Estimated by a model fitted to DFT

TiN(001) on V-ended SrVO3(001) (cubic perovskite structure) | ML-estimated r2SCAN+rVV10 (remark: this method has passed no lab check, and failed one on pairs that react) | work of separation 1.6 J m-2
P6/mmm BaAg5(11-21) covered by Pm-3m MgAg(100) | ML-estimated r2SCAN+rVV10 | work of separation 1.8 J m-2
R-3m NaYS2(10-14) covered by P6_3/mmc Cd(0001) | ML-estimated r2SCAN+rVV10 (remark: this method failed a lab check: work of separation) | work of separation 0.5 J m-2
Fm-3m CaS(100) covered by Pm-3m Ti3AlN(100) | ML-estimated r2SCAN+rVV10 (remark: this method failed a lab check: work of separation) | work of separation 1.3 J m-2
P6_3/mmc Pt2Si3(0001) covered by R32 Ni3Se2(01-12) | ML-estimated r2SCAN+rVV10 | work of separation 1 J m-2
P213 FeSi(110) on P21/c Ba2TiO4(10-1) | ML-estimated r2SCAN+rVV10 | work of separation 1.5 J m-2
Ca(001) on TaN(11−20) (ε-TaN type) | ML-estimated r2SCAN+rVV10 (remark: this method has passed no lab check, and failed one on pairs that react) | work of separation 2.2 J m-2
Fd-3m TiW(111) [bcc (111)] on Cmcm YSi(001) | ML-estimated r2SCAN+rVV10 | work of separation 3 J m-2
P3_112 V6C5(0001) covered by P6_3/mcm Y5Ge3(0001) | ML-estimated r2SCAN+rVV10 | work of separation 3.5 J m-2
F-43m ScPtSb(110) covered by Fm-3m K2Pt(110) | ML-estimated r2SCAN+rVV10 | work of separation 1.3 J m-2
Pnma Ni2Si(001) on Cmcm CaAg(111) | ML-estimated r2SCAN+rVV10 | work of separation 2.5 J m-2
P6_3/mmc InGaO3(11-20) covered by Pm-3m Ti3AlC(110) | ML-estimated r2SCAN+rVV10 (remark: this method failed a lab check: work of separation) | work of separation 3.8 J m-2
Pm-3m CuAu3(111) covered by P6_3/mmc Ti(10-11) | ML-estimated r2SCAN+rVV10 | work of separation 3.9 J m-2
Fd-3m ZnAl2S4(100) covered by Fm-3m TaC(100) | ML-estimated r2SCAN+rVV10 (remark: this method failed a lab check: work of separation) | work of separation 0.8 J m-2
P-42_1m BaTe3(101) covered by Im-3m Mo(110) | ML-estimated r2SCAN+rVV10 (remark: this method failed a lab check: work of separation) | work of separation 2.4 J m-2
P-3m1 BaMg2As2(10-11) covered by Pnma GeS(100) | ML-estimated r2SCAN+rVV10 | work of separation 0.5 J m-2
Pnma SrRuO3(100) covered by Cmcm ZrGe2(010) | ML-estimated r2SCAN+rVV10 | work of separation 3 J m-2
P6_3/mmc BN(0001) covered by P6_3/mmc Be(0001) | ML-estimated r2SCAN+rVV10 (remark: this method failed a lab check: work of separation) | work of separation 0.4 J m-2
P6_3/mmc BaAgP(10-10) covered by P6_3/mmc VP(10-10) | ML-estimated r2SCAN+rVV10 (remark: this method failed a lab check: work of separation) | work of separation 1.2 J m-2
Fddd TiSi2(010) covered by Immm V3B4(001) | ML-estimated r2SCAN+rVV10 | work of separation 4.2 J m-2
Pm-3n Cr3Si(100) on Fm-3m CoSi2(110) | ML-estimated r2SCAN+rVV10 | work of separation 3.9 J m-2
P6/mmm TiB2(10-11) covered by P-3m1 Ag2F(01-11) | ML-estimated r2SCAN+rVV10 | work of separation 2 J m-2
F-43m GaSb(110) covered by Fm-3m Ir(110) | ML-estimated r2SCAN+rVV10 (remark: this method failed a lab check: work of separation) | work of separation 3.2 J m-2
Pnnm InS(101) covered by Immm Li2PdO2(001) | ML-estimated r2SCAN+rVV10 | work of separation 0.5 J m-2
P-3m1 BaMg2As2(10-11) covered by Fd-3m C(111) | ML-estimated r2SCAN+rVV10 | work of separation 1.3 J m-2
I4_1/a CaMoO4(101) covered by Pm-3m HoTl(100) | ML-estimated r2SCAN+rVV10 (remark: this method failed a lab check: work of separation) | work of separation 2.1 J m-2
Fd-3m Ge(110) covered by Pnma ZrPtGe(001) | ML-estimated r2SCAN+rVV10 (remark: this method failed a lab check: work of separation) | work of separation 2.3 J m-2
R-3m Pt2Te3(0001) covered by Pm-3m LaPd3(111) | ML-estimated r2SCAN+rVV10 | work of separation 1.5 J m-2
P6_3/mmc Tl(10-11) covered by Fm-3m PaN(111) | ML-estimated r2SCAN+rVV10 | work of separation 2.1 J m-2
I4/mmm Sr2TiO4(110) covered by Fm-3m Pt(110) | ML-estimated r2SCAN+rVV10 (remark: this method failed a lab check: work of separation) | work of separation 1.5 J m-2
P-3m1 SrMg2N2(0001) covered by Pnma Nb2C(201) | ML-estimated r2SCAN+rVV10 (remark: this method failed a lab check: work of separation) | work of separation 2.6 J m-2
P21/m MoTe2(001) on P21/m TaSe3(001) | ML-estimated r2SCAN+rVV10 | work of separation 0.3 J m-2